{"compound": "AgCd2Se4Tm", "space_group": "I-42m", "system": "neutral Va_Cd center, in the cadmium-rich limit", "method": "ML-r2SCAN+rVV10", "unrelaxed E_form [eV]": 4.0}